Approximate values: calculated results with some random noise added.

When a TiZr/amorphous Al₂O₃ stack (remark: a learned potential made the glass) is treated with approximate r2SCAN meta-GGA, the work of adhesion Wad for rigid separation is about 3.87 J/m2.
For the energy on the substitutional site in the interior of Ge relative to the main interface site for boron occupying the germanium site at the interface of GaAs grown on (110)-oriented germanium (1.46×10¹⁴/cm²), the approximate r2SCAN meta-GGA value is -0.04 eV.
Based on approximate HSE06 hybrid DFT, the (1+/0) CTL above the VBM for titanium incorporated on the hafnium sublattice in m-hafnium dioxide is estimated at about 0.24 eV.
For Na as an interstitial at the interface of GaAs on Ge(110) (1.46×10¹⁴ per cm²), the approximate HSE06 hybrid DFT partition energy ΔE_part (GaAs − Ge) is about 0.1 eV.
Within the approximate r2SCAN meta-GGA approximation, the (2-/4-) CTL above the VBM for the germanium vacancy adjacent to hafnium incorporated on the germanium sublattice in alpha-quartz germanium oxide (P3₁21, trigonal) (remark: Hf_Ge–v_Ge(-2) can rearrange into a lower defect; Hf_Ge–v_Ge(-4) may not be converged) takes the value about 4.04 eV.
Approximate r2SCAN meta-GGA | osmium in copper at 550 K | strongest segregation energy | about -0.18 eV
Approximate HSE06 with spin–orbit coupling segregation energy E_seg from the bulk for the Al_Ge substitutional defect with 3 Ti, 2 Ge and 1 Si nearest neighbors at site 2 in plane 1 of Si₀.₅Ge₀.₅/a-Ti₀.₅₀(Si,Ge)0.50 interface sample 10: -0.68 eV.
Within the approximate HSE06 hybrid DFT approximation, the E_seg (relative to bulk In₀.₅Ga₀.₅As) for Mg in place of Ga or In at the interface of In0.5Ga0.5As on InP(001) (1.43×10¹⁴ per cm²) takes the value 0.0 eV.
Note that the approximate r2SCAN meta-GGA Ea for diffusion for Nb migration by the vacancy mechanism in W (Im-3m, bcc, on W's site, paired with a vacancy of W) is about 5.24 eV.
For magnesium incorporated on the hafnium sublattice adjacent to lanthanum incorporated on the hafnium sublattice in baddeleyite-type hafnium dioxide (remark: the host may rearrange around La_Hf–Mg_Hf(+2); the host may rearrange around La_Hf–Mg_Hf(0)), the (2+/0) CTL above the VBM at the approximate PBE0 level of theory is 0.72 eV.
